Surrogate-model predictions

When P4/nmm ThOTe(001) on R-3c LaAlO3(01-12) is calculated with ML-r2SCAN+rVV10, the interfacial work of separation is 0.34 J m-2. When Fm-3m TaC(100) on Fm-3m Yb(100) is calculated with ML-r2SCAN+rVV10, the interfacial work of separation is 2.01 J m-2. We ran ML-r2SCAN+rVV10 on hexagonal SrAgP(10-10) covered by cubic ErMg(100) (remark: this method failed a lab check: work of separation) and found that its interfacial work of separation is 1.77 J m-2. We ran ML-r2SCAN+rVV10 on Im-3m Nb(111) on Pm-3n V3Sn(111) and found that its interfacial work of separation is 4.59 J m-2.